Rough figures, taken from calculations and perturbed at random

With approximate DFT-HSE06, we obtain for Y on Ge's site next to interstitial H in alpha-quartz GeO2 (P3121) a (+/0) thermodynamic transition level below the conduction band edge of 3.99 eV.
Calculations on the vacancy–Mg complex (V_Si–Mg_Si) in 4H-SiC with approximate DFT-HSE06 (remark: Mg_Si–v_Si(0) can rearrange into a lower defect; Mg_Si–v_Si(-1) can rearrange into a lower defect; the host may rearrange around Mg_Si–v_Si(-1); Mg_Si–v_Si can rearrange into a lower defect) yield a (0/-) thermodynamic transition level below the conduction band edge of 2.21 eV.
Calculations on the C–C complex (Cᵢ–Cᵢ) in cubic diamond (C) with approximate DFT-HSE06 yield a (0/-) thermodynamic transition level below the conduction band edge of 0.41 eV.